ML estimates for possibly hypothetical materials

ZrIr₃ deposited on β-Ga₂O₃(001) by ML-r²SCAN with HSE06 band edges (remark: this method failed a lab check) -> electron Schottky barrier 0.26 eV
La₅Si₃ deposited on AlN(0001) by ML-r²SCAN with HSE06 band edges (remark: this method failed a lab check) -> electron Schottky barrier 2.08 eV
TiRe deposited on AlGaN₂(0001̄) by ML-r²SCAN with HSE06 band edges (remark: this method failed a lab check) -> electron Schottky barrier 1.66 eV
VCoSi on ZnS(001) by ML-r²SCAN with HSE06 band edges (remark: this method failed a lab check) -> electron Schottky barrier 1.32 eV
Y₂Au deposited on AlGaAs₂(110) by ML-r²SCAN with HSE06 band edges (remark: this method failed a lab check) -> electron Schottky barrier 0.65 eV
BaGe deposited on Ge(111) by ML-r²SCAN with HSE06 band edges (remark: this method failed a lab check) -> electron Schottky barrier 0.64 eV
ReB₂ deposited on BeTe(110) by ML-r²SCAN with HSE06 band edges (remark: this method failed a lab check) -> electron Schottky barrier 1.55 eV
Ir₂Si deposited on F-terminated diamond(110) by ML-r²SCAN with HSE06 band edges (remark: this method failed a lab check) -> electron Schottky barrier 1.25 eV
YH2 on AlN(000-1) by ML-r²SCAN with HSE06 band edges (remark: this method failed a lab check) -> electron Schottky barrier 2.43 eV
CrB₂ deposited on SiGe(001) by ML-r²SCAN with HSE06 band edges (remark: this method failed a lab check) -> electron Schottky barrier 0.71 eV
TaRh₃ deposited on AlSb(001) by ML-r²SCAN with HSE06 band edges (remark: this method failed a lab check) -> electron Schottky barrier 1.09 eV
Nb₂AlC deposited on GaN(0001) by ML-r²SCAN with HSE06 band edges (remark: this method failed a lab check) -> electron Schottky barrier 0.78 eV
ScPd deposited on H-terminated diamond(110) by ML-r²SCAN with HSE06 band edges (remark: this method failed a lab check) -> electron Schottky barrier 4.69 eV
CuSe₂ deposited on ZnO(101̄0) by ML-r²SCAN with HSE06 band edges (remark: this method failed a lab check) -> electron Schottky barrier 0.76 eV
Ni₅Ga₃ deposited on 3C-SiC(001) by ML-r²SCAN with HSE06 band edges (remark: this method failed a lab check) -> electron Schottky barrier 0.72 eV
YC₂ deposited on BAs(110) by ML-r²SCAN with HSE06 band edges (remark: this method failed a lab check) -> electron Schottky barrier 1.52 eV
TiZn₃ deposited on InGaP₂(001) by ML-r²SCAN with HSE06 band edges (remark: this method failed a lab check) -> electron Schottky barrier 0.73 eV
VNi₃ deposited on GaAs(001) by ML-r²SCAN with HSE06 band edges (remark: this method failed a lab check) -> electron Schottky barrier 0.68 eV
ZrNi₃ deposited on β-Ga₂O₃(100) by ML-r²SCAN with HSE06 band edges (remark: this method failed a lab check) -> electron Schottky barrier 0.23 eV
Sc₅Si₃ deposited on AlGaSb₂(001) by ML-r²SCAN with HSE06 band edges (remark: this method failed a lab check) -> electron Schottky barrier 0.35 eV
Lu3Si5 on diamond(001) by ML-r²SCAN with HSE06 band edges (remark: this method failed a lab check) -> electron Schottky barrier 4.35 eV
TaV2 on In2AsP(001) by ML-r²SCAN with HSE06 band edges (remark: this method failed a lab check) -> electron Schottky barrier 0.04 eV
Ti₂Cu₃ deposited on GaN(101̄0) by ML-r²SCAN with HSE06 band edges (remark: this method failed a lab check) -> electron Schottky barrier 0.58 eV
VPt₃ deposited on F-terminated diamond(111) by ML-r²SCAN with HSE06 band edges (remark: this method failed a lab check) -> electron Schottky barrier 0.97 eV